# Estimates from a network trained on simulations for possibly hypothetical materials (not calculations)

| Compound | Functional | Remark | Result |
|---|---|---|---|
| Sn/Si0.78125Ge0.21875 on Si(110) | ML-HSE06+SOC | this method failed a lab check | electron barrier from Sn into Si0.78125Ge0.21875 0.26 eV |
| In0.3125Ga0.6875As0.25Sb0.75/In0.25Ga0.75As0.625Sb0.375, (001) orientation, at the in-plane lattice constant of InP | ML-HSE06+SOC | this method failed a lab check | electron barrier from In0.3125Ga0.6875As0.25Sb0.75 into In0.25Ga0.75As0.625Sb0.375 -0.24 eV |
| Al0.8125Ga0.1875As0.125P0.875/AlGaP (Al fraction 0.25), (001) orientation, at the in-plane lattice constant of AlP | ML-HSE06+SOC | this method failed a lab check | electron barrier from Al0.8125Ga0.1875As0.125P0.875 into Al0.25Ga0.75P 0.32 eV |
| InGaAs (In fraction 0.4375)/InPSb (Sb fraction 0.75), (001) orientation, at the in-plane lattice constant of GaAs | ML-HSE06+SOC | this method failed a lab check | electron barrier from In0.4375Ga0.5625As into InP0.25Sb0.75 -0.03 eV |
| AlGaSb (Al fraction 0.8125)/MgS0.375Se0.4375Te0.1875, (001) orientation, at the in-plane lattice constant of GaSb | ML-HSE06+SOC | this method failed a lab check | electron barrier from Al0.8125Ga0.1875Sb into MgS0.375Se0.4375Te0.1875 -0.26 eV |
| In0.75Ga0.25As0.5P0.5/In0.75Al0.25As0.25P0.75, (001) orientation, at the in-plane lattice constant of InP | ML-HSE06+SOC | this method failed a lab check | electron barrier from In0.75Ga0.25As0.5P0.5 into In0.75Al0.25As0.25P0.75 0.39 eV |
| SiGe (Ge fraction 0.125)/AlAsP (P fraction 0.0625), (001) orientation, at the in-plane lattice constant of Si | ML-HSE06+SOC | this method failed a lab check | electron barrier from Si0.875Ge0.125 into AlAs0.9375P0.0625 0.11 eV |
| InP/GaP on In0.25Al0.75As(001) | ML-HSE06+SOC | this method failed a lab check | electron barrier from InP into GaP 0.09 eV |
| AlGaSb (Al fraction 0.125)/InGaAs (In fraction 0.75), (001) orientation, at the in-plane lattice constant of InAs | ML-HSE06+SOC | this method failed a lab check | electron barrier from Al0.125Ga0.875Sb into In0.75Ga0.25As -0.98 eV |
| GaAs/SiGe (Ge fraction 0.46875), (001) orientation, at the in-plane lattice constant of Si0.90625Sn0.09375 | ML-HSE06+SOC | this method failed a lab check | electron barrier from GaAs into Si0.53125Ge0.46875 -0.20 eV |
| Al0.9375Ga0.0625As0.9375Sb0.0625/Al0.375Ga0.625As0.0625P0.9375, (001) orientation, at the in-plane lattice constant of Al0.5Ga0.5P | ML-HSE06+SOC | this method failed a lab check | electron barrier from Al0.9375Ga0.0625As0.9375Sb0.0625 into Al0.375Ga0.625As0.0625P0.9375 0.30 eV |
| AlGaAs (Al fraction 0.0625)/InGaP (In fraction 0.375), (001) orientation, at the in-plane lattice constant of InP | ML-HSE06+SOC | this method failed a lab check | electron barrier from Al0.0625Ga0.9375As into In0.375Ga0.625P 0.26 eV |
| Al0.125Ga0.875Sb/Al0.375Ga0.625As0.4375P0.5625 on GaP(001) | ML-HSE06+SOC | this method failed a lab check | electron barrier from Al0.125Ga0.875Sb into Al0.375Ga0.625As0.4375P0.5625 0.31 eV |
| InGaAs (In fraction 0.25)/InGaSb (In fraction 0.4375), (001) orientation, at the in-plane lattice constant of GaSb | ML-HSE06+SOC | this method failed a lab check | electron barrier from In0.25Ga0.75As into In0.4375Ga0.5625Sb 0.72 eV |
| AlGaAs (Al fraction 0.375)/InAlP (In fraction 0.25), (110) orientation, at the in-plane lattice constant of GaAs | ML-HSE06+SOC | this method failed a lab check | electron barrier from Al0.375Ga0.625As into In0.25Al0.75P -0.30 eV |
| HgMgSe (Hg fraction 0.625)/In0.6875Al0.3125As0.8125Sb0.1875, (001) orientation, at the in-plane lattice constant of InP | ML-HSE06+SOC | this method failed a lab check | electron barrier from Hg0.625Mg0.375Se into In0.6875Al0.3125As0.8125Sb0.1875 0.59 eV |
| AlGaAs (Al fraction 0.8125)/In0.375Al0.0625Ga0.5625P, (001) orientation, at the in-plane lattice constant of Si0.5625Ge0.4375 | ML-HSE06+SOC | this method failed a lab check | electron barrier from Al0.8125Ga0.1875As into In0.375Al0.0625Ga0.5625P 0.14 eV |
| Al0.625Ga0.375As0.0625Sb0.9375/GaAsSb (Sb fraction 0.8125), (001) orientation, at the in-plane lattice constant of AlAs0.55Sb0.45 | ML-HSE06+SOC | this method failed a lab check | electron barrier from Al0.625Ga0.375As0.0625Sb0.9375 into GaAs0.1875Sb0.8125 -0.22 eV |
| SiGe (Ge fraction 0.25)/SiGe (Ge fraction 0.6875), (001) orientation, at the in-plane lattice constant of AlAs0.625Sb0.375 | ML-HSE06+SOC | this method failed a lab check | electron barrier from Si0.75Ge0.25 into Si0.3125Ge0.6875 0.34 eV |
| Si0.0625Ge0.9375/Si0.9375Ge0.0625 on Si0.5Ge0.5(001) | ML-HSE06+SOC | this method failed a lab check | electron barrier from Si0.0625Ge0.9375 into Si0.9375Ge0.0625 -0.61 eV |
| AlGaSb (Al fraction 0.8125)/In0.125Al0.75Ga0.125As0.1875Sb0.8125, (001) orientation, at the in-plane lattice constant of InAs | ML-HSE06+SOC | this method failed a lab check | electron barrier from Al0.8125Ga0.1875Sb into In0.125Al0.75Ga0.125As0.1875Sb0.8125 0.00 eV |
| HgMgS (Hg fraction 0.125)/SiGe (Ge fraction 0.6875), (110) orientation, at the in-plane lattice constant of GaAs | ML-HSE06+SOC | this method failed a lab check | electron barrier from Hg0.125Mg0.875S into Si0.3125Ge0.6875 -0.02 eV |
| CdMgS (Cd fraction 0.875)/InGaAs (In fraction 0.9375), (001) orientation, at the in-plane lattice constant of InP | ML-HSE06+SOC | this method failed a lab check | electron barrier from Cd0.875Mg0.125S into In0.9375Ga0.0625As -0.40 eV |
| Al0.125Ga0.875As0.125Sb0.875/GaAsSb (Sb fraction 0.5), (001) orientation, at the in-plane lattice constant of In0.75Al0.25As | ML-HSE06+SOC | this method failed a lab check | electron barrier from Al0.125Ga0.875As0.125Sb0.875 into GaAs0.5Sb0.5 -0.38 eV |